# Machine-learning estimates

Compound  Symmetry  Theory  Result
Cs2PtH6  Fm-3m  ML-DFT-r2SCAN  high-frequency dielectric constant 2.71
titanium ruthenium oxide TiRuO4  P21/c  ML-r²SCAN and PBEsol+U  high-frequency dielectric constant 14.4
SrCa2Ta3Al3O15  P1  ML-DFT-HSE06  high-frequency dielectric constant 3.89
samarium lanthanum sulfide SmLa3S6  R-3c  ML-DFT-HSE06  high-frequency dielectric constant 5.41
Rb2GeTe4  P21/c  ML-DFT-r2SCAN  electronic dielectric permittivity εel (r2SCAN meta-GGA) 6.06
iron(III) niobate  C2/c  ML-HSE06, on the structure from r²SCAN+rVV10  high-frequency dielectric constant (HSE06) 5.53
Li2InBO4  I-4  ML-DFT-HSE06  high-frequency dielectric constant 3.14
Ga2SiO5  I41/amd  ML-DFT-r2SCAN  electronic dielectric permittivity εel (r2SCAN meta-GGA) 3.32
C16H34Cu2N8O2PtS4  P-1  ML-DFT-r2SCAN  electronic dielectric permittivity εel (r2SCAN meta-GGA) 3.08
C15H12N4O4S  P-1  ML-DFT-r2SCAN  electronic dielectric permittivity εel (r2SCAN meta-GGA) 3.25
barium vanadium oxide BaV4O11  P6322  ML-DFT-HSE06  high-frequency dielectric constant 4.40
magnesium cadmium nitride Mg8CdN6  P63/mcm  ML-DFT-r2SCAN  electronic dielectric permittivity εel (r2SCAN meta-GGA) 5.43
strontium calcium selenide SrCa4Se5  C2/m  ML-r²SCAN and r²SCAN+rVV10  high-frequency dielectric constant 5.01
yttrium molybdenum nitride YMoN3  Ama2  ML-DFT-HSE06  high-frequency dielectric constant 6.86
LiKGaI3  P21/m  ML-HSE06, on the structure from r²SCAN+rVV10  high-frequency dielectric constant (HSE06) 3.82
HgCdTe2  Pmn21  ML-r²SCAN and r²SCAN+rVV10  high-frequency dielectric constant 10.3
Rb7GaP8O24  P1  ML-r²SCAN and r²SCAN+rVV10  high-frequency dielectric constant 2.31
BaZnMgAsP  Cmc21  ML-DFT-HSE06  high-frequency dielectric constant 8.7
Cs12V6Cu7BiO28  P-1  ML-DFT-HSE06  high-frequency dielectric constant 3.20
CoGeF6  Fm-3m  ML-DFT-HSE06  high-frequency dielectric constant 2.08
sodium strontium neptunium oxide Na7Sr8Np3O29  R-3  ML-DFT-r2SCAN  electronic dielectric permittivity εel (r2SCAN meta-GGA) 3.51
Cd5InSb2P3  Cc  ML-DFT-r2SCAN  electronic dielectric permittivity εel (r2SCAN meta-GGA) 17.7
magnesium zinc oxide MgZn2O3  P61  ML-DFT-HSE06  high-frequency dielectric constant 3.33
Hf3TiMoPb4O15  P21  ML-DFT-HSE06  high-frequency dielectric constant 5.33